formula & space group & case & method & ionization potential [eV] \\
\hline
Zn4InCoO7 & P63/mmc & (20-21) surface, from the bulk band edges & ML-hybrid DFT (HSE06) & 6.64 \\